Q: What does ML-r2SCAN+rVV10 give for ScHg2BTe4 (Pmn21) (remark: without LO-TO splitting)?
A: The maximum zone-center phonon frequency (no LO-TO splitting) is 558 cm-1.

Task: estimate the ML-r²SCAN result for orthorhombic ordered Ba0.5Sr0.5C2 (Imm2) (remark: without LO-TO splitting).
Answer: maximum zone-center phonon frequency (no LO-TO splitting) 1909 cm-1

Task: estimate the ML-r²SCAN result for Ta7Al7VPt8Au (C2/m) (remark: without LO-TO splitting).
Answer: maximum zone-center phonon frequency (no LO-TO splitting) 355 cm-1

Task: estimate the ML-r²SCAN result for Ba6OSe2F6 (I-42m) (remark: without LO-TO splitting).
Answer: maximum zone-center phonon frequency (no LO-TO splitting) 323 cm-1

Task: estimate the ML-r²SCAN result for BaSn2Al9 (P6/mmm) (remark: without LO-TO splitting).
Answer: maximum zone-center phonon frequency (no LO-TO splitting) 350 cm-1

Task: estimate the ML-r²SCAN result for orthorhombic Li5AlO4 (pentalithium aluminate) (Pmmn) (remark: without LO-TO splitting).
Answer: maximum zone-center phonon frequency (no LO-TO splitting) 812 cm-1

Task: estimate the ML-r²SCAN result for tetragonal MgTeO3 (magnesium tellurite) (P4bm) (remark: without LO-TO splitting).
Answer: maximum zone-center phonon frequency (no LO-TO splitting) 806 cm-1

Q: What does ML-r2SCAN+rVV10 give for ZnFeHgGe2Cl20 (C2/c) (remark: without LO-TO splitting)?
A: The maximum zone-center phonon frequency (no LO-TO splitting) is 418 cm-1.

Q: What does ML-r2SCAN+rVV10 give for monoclinic P4S10 (phosphorus(V) sulfide) (Cc) (remark: without LO-TO splitting)?
A: The maximum zone-center phonon frequency (no LO-TO splitting) is 687 cm-1.

Task: estimate the ML-r2SCAN+rVV10 result for rhombohedral RbPd2Se3 (R-3m) (remark: without LO-TO splitting).
Answer: maximum zone-center phonon frequency (no LO-TO splitting) 249 cm-1

Q: What does ML-r²SCAN give for tetragonal Al2GeS (I-42d) (remark: without LO-TO splitting)?
A: The maximum zone-center phonon frequency (no LO-TO splitting) is 417 cm-1.

Task: estimate the ML-r²SCAN result for Y3O3Te (R-3) (remark: without LO-TO splitting).
Answer: maximum zone-center phonon frequency (no LO-TO splitting) 488 cm-1

Task: estimate the ML-r²SCAN result for Y2Co2AlN (Immm) (remark: without LO-TO splitting).
Answer: maximum zone-center phonon frequency (no LO-TO splitting) 672 cm-1

Q: What does ML-r2SCAN+rVV10 give for orthorhombic Cd9Ga4Te11 (Pmm2) (remark: without LO-TO splitting)?
A: The maximum zone-center phonon frequency (no LO-TO splitting) is 198 cm-1.

Q: What does ML-r2SCAN+rVV10 give for hexagonal GaTe (gallium monotelluride) (P63/mmc) (remark: without LO-TO splitting)?
A: The maximum zone-center phonon frequency (no LO-TO splitting) is 283 cm-1.

Q: What does ML-r²SCAN give for monoclinic ZnSO4·H2O (C2/c) (remark: without LO-TO splitting)?
A: The maximum zone-center phonon frequency (no LO-TO splitting) is 3291 cm-1.